A fitted model's guesses for possibly hypothetical materials

1. LaTe on ZnO(10-10): ML-r2SCAN with HSE06 band edges (remark: this method failed a lab check) Schottky barrier height for electrons -0.23 eV
2. Ti3Pd5 on Ga2AsSb(110): ML-r2SCAN with HSE06 band edges (remark: this method failed a lab check) Schottky barrier height for electrons 0.08 eV
3. CaAl₂ on top of aluminum nitride (101̄0): ML-r2SCAN with HSE06 band edges (remark: this method failed a lab check) Schottky barrier height for electrons 2.42 eV
4. Ca3Au on AlGaN2(10-10): ML-r2SCAN with HSE06 band edges (remark: this method failed a lab check) Schottky barrier height for electrons 2.01 eV
5. Zr₅Pb₃ on top of N-terminated diamond(100): ML-r2SCAN with HSE06 band edges (remark: this method failed a lab check) Schottky barrier height for electrons 3.41 eV
6. cobalt aluminide on top of zinc oxide (0001̄): ML-r2SCAN with HSE06 band edges (remark: this method failed a lab check) Schottky barrier height for electrons -0.08 eV
7. Pd₂B on top of InAlP₂(001): ML-r2SCAN with HSE06 band edges (remark: this method failed a lab check) Schottky barrier height for electrons 1.21 eV
8. VAu₂ on top of H-terminated diamond(110): ML-r2SCAN with HSE06 band edges (remark: this method failed a lab check) Schottky barrier height for electrons 4.91 eV
9. Ni₃Ge on top of 6H-SiC(0001): ML-r2SCAN with HSE06 band edges (remark: this method failed a lab check) Schottky barrier height for electrons 1.20 eV
10. VRh on top of SiGe(110): ML-r2SCAN with HSE06 band edges (remark: this method failed a lab check) Schottky barrier height for electrons 0.73 eV
11. Hf5Si3 on GaN(000-1): ML-r2SCAN with HSE06 band edges (remark: this method failed a lab check) Schottky barrier height for electrons 0.70 eV
12. YGa on top of gallium antimonide (110): ML-r2SCAN with HSE06 band edges (remark: this method failed a lab check) Schottky barrier height for electrons 0.26 eV
13. Zr₃In on top of diamond(110): ML-r2SCAN with HSE06 band edges (remark: this method failed a lab check) Schottky barrier height for electrons 4.36 eV
14. scandium monogermanide on top of InAlP₂(110): ML-r2SCAN with HSE06 band edges (remark: this method failed a lab check) Schottky barrier height for electrons 0.88 eV
15. YRh₅ on top of boron arsenide (110): ML-r2SCAN with HSE06 band edges (remark: this method failed a lab check) Schottky barrier height for electrons 1.49 eV
16. YRh on Si(110), with segregated Sb: ML-r2SCAN with HSE06 band edges (remark: this method failed a lab check) Schottky barrier height for electrons 0.34 eV
17. TiNi₃ on top of diamond(110): ML-r2SCAN with HSE06 band edges (remark: this method failed a lab check) Schottky barrier height for electrons 4.39 eV
18. titanium nitride on top of silicon(110), with segregated In: ML-r2SCAN with HSE06 band edges (remark: this method failed a lab check) Schottky barrier height for electrons 0.52 eV
19. titanium nitride on top of 4H-SiC(0001): ML-r2SCAN with HSE06 band edges (remark: this method failed a lab check) Schottky barrier height for electrons 1.67 eV
20. Au₃In on top of gallium nitride (0001): ML-r2SCAN with HSE06 band edges (remark: this method failed a lab check) Schottky barrier height for electrons 0.91 eV
21. ScH2 on GaP(110): ML-r2SCAN with HSE06 band edges (remark: this method failed a lab check) Schottky barrier height for electrons 1.02 eV
22. lanthanum monogermanide on top of aluminum nitride (0001̄): ML-r2SCAN with HSE06 band edges (remark: this method failed a lab check) Schottky barrier height for electrons 2.83 eV
23. nickel on top of cadmium sulfide (0001): ML-r2SCAN with HSE06 band edges (remark: this method failed a lab check) Schottky barrier height for electrons 0.18 eV
24. Rh₃Se₈ on top of aluminum nitride (101̄0): ML-r2SCAN with HSE06 band edges (remark: this method failed a lab check) Schottky barrier height for electrons 3.05 eV
25. trinickel boride on top of diamond(111): ML-r2SCAN with HSE06 band edges (remark: this method failed a lab check) Schottky barrier height for electrons 4.35 eV
26. Ta₂Co on top of AlGaSb₂(001): ML-r2SCAN with HSE06 band edges (remark: this method failed a lab check) Schottky barrier height for electrons 0.59 eV
27. Er₅Si₃ on top of silicon(100), with segregated Be: ML-r2SCAN with HSE06 band edges (remark: this method failed a lab check; 4f levels left out) Schottky barrier height for electrons 0.24 eV
28. scandium arsenide on top of silicon(100): ML-r2SCAN with HSE06 band edges (remark: this method failed a lab check) Schottky barrier height for electrons 0.25 eV
29. Rh2P on AlN(10-10): ML-r2SCAN with HSE06 band edges (remark: this method failed a lab check) Schottky barrier height for electrons 2.65 eV
30. VSn₂ on top of InGaP₂(001): ML-r2SCAN with HSE06 band edges (remark: this method failed a lab check) Schottky barrier height for electrons 0.96 eV
31. Sc₃RuC₄ on top of silicon(111), with segregated Au: ML-r2SCAN with HSE06 band edges (remark: this method failed a lab check) Schottky barrier height for electrons 0.40 eV
32. HfGe on top of AlGaN₂(0001): ML-r2SCAN with HSE06 band edges (remark: this method failed a lab check) Schottky barrier height for electrons 1.57 eV